Rough figures, taken from calculations and perturbed at random.

The approximate r2SCAN E_seg (relative to bulk In0.5Ga0.5P) for B replacing Ga or In at the interface of In0.5Ga0.5P grown on GaAs(001) (2D concentration of 1.56×10¹⁴ atoms per cm²) is -0.06 eV.
For Ga on Zr's site next to Sr on Zr's site in monoclinic ZrO2 (P21/c) (remark: the host may rearrange around Ga_Zr–Sr_Zr(0); the host may rearrange around Sr_Zr(0)), approximate PBE0 gives the complex binding energy (Ga(Zr)× + Sr(Zr)× → (Ga(Zr)–Sr(Zr))×, energy cost of separating the pair) as 1.31 eV.
The (−/2−) charge transition level above the VBM obtained with approximate r2SCAN for a pair made of a substitutional carbon impurity at the nitrogen site and a substitutional zirconium impurity at the aluminum site in AlN (remark: at or just beyond a band edge in HSE06) is 5.54 eV.
Method: approximate r2SCAN; property: migration barrier for 3D diffusion; structure: O(i) diffusion in AlN (q = 0); value: 1.43 eV.
Question: For Se_Si in the film at the a-Ti0.50Si0.50/Si interface (sample 8, site 13, neighbors: 6 Ti, 1 Si), what is the change in electron Schottky barrier height in approximate r2SCAN (VASP, unrelaxed, cutoff ev: 450, datasets: semicore, k points: 2)? Answer: about 0.0 eV.
Property: metastable (+/0) charge transition level below the CBM; system: a pair made of a substitutional niobium impurity at the titanium site and a vacant titanium site in anatase TiO2 (remark: the host may rearrange around Nb_Ti–v_Ti(+1); the host may rearrange around Nb_Ti–v_Ti(0)); approximate HSE06 value: about 1.51 eV.
